Estimated by a model fitted to DFT

Calculations on S on O's site next to Sn on Zn's site in wurtzite ZnO in P63mc with estimated HSE yield a binding energy (energy released on pairing) for Fermi energy at the valence band edge of -0.19 eV.
With surrogate HSE, we obtain for In on Zn's site next to O on Se's site in zinc-blende ZnSe in F-43m a binding energy (energy released on pairing) for neutral defects of 0.15 eV.